Estimates from a network trained on simulations for possibly hypothetical materials (not first-principles results):

When Cd3Fe2Al4Te12 (space group P-1) is calculated with ML-HSE06+D3, the predicted band-gap energy is 1.37 eV.

When CaY3O2N2 (space group P3m1, no. 156) is calculated with ML-HSE06, the predicted band-gap energy is 0.00 eV.

We ran ML-DD-r2SCANH with spin-orbit coupling on Ta6CdBiO17F (space group I4mm, no. 107) and found that its predicted band-gap energy is 4.33 eV.

When Ag2NiF8 (space group P2_1/c, no. 14) is calculated with ML-HSE06, the predicted band-gap energy is 2.46 eV.

When Th2Sc5Sb2P5 (space group P-6m2) is calculated with ML-HSE06, the predicted band-gap energy is 0.00 eV.

When Na10Be4Si4O17 (space group P-43m) is calculated with ML-HSE06, the predicted band-gap energy is 5.76 eV.

We ran ML-DD-r2SCANH with spin-orbit coupling on LiAgGeS3 (space group C2221) and found that its predicted band-gap energy is 3.25 eV.

We ran ML-HSE06 on lead(II) tellurite (space group Pna2_1, no. 33) and found that its predicted band-gap energy is 3.91 eV.

We ran ML-HSE06 on BaLaNb2O6 (space group P4/mmm, no. 123) and found that its predicted band-gap energy is 0.00 eV.

We ran ML-HSE06 on CaV4O11 (space group P2_1/c, no. 14) and found that its predicted band-gap energy is 3.68 eV.

When RaCaZn4As4 (space group C2, no. 5) is calculated with ML-QSGW, the predicted band-gap energy is 1.26 eV.

We ran ML-HSEsol on Ba4SbBr5 (space group C2/m, no. 12) and found that its predicted band-gap energy is 1.80 eV.